Estimated by a model fitted to DFT

{"compound": "corundum-type Mg4Nb2O9 (0001) grown on rhombohedral ZnTiO3 (0001)", "method": "ML-predicted r²SCAN+rVV10", "work of separation [J/m²]": 2.59}
{"compound": "W (110) deposited on SiC (10−10) (4H type)", "method": "ML-predicted r²SCAN+rVV10", "remark": "this method failed its lab check", "work of separation [J/m²]": 3.87}
{"compound": "1T-PtTe2 (0001) grown on tetragonal AgGaSe2 (101)", "method": "ML-predicted r²SCAN+rVV10", "remark": "this method failed a lab check: work of separation", "work of separation [J/m²]": 0.35}
{"compound": "Pmmn Cu3Sn(021) on P6/mmm TaB2(10-11)", "method": "ML-predicted r²SCAN+rVV10", "work of separation [J/m²]": 2.2}